Properties predicted by machine learning for known or invented materials (not simulated directly).

With ML-r2SCAN, we obtain for LiP2 (space group Pna21) (calculated at 300 K) a lattice thermal conductivity κ_pure of isotopically pure material of 3.8 W/(m K).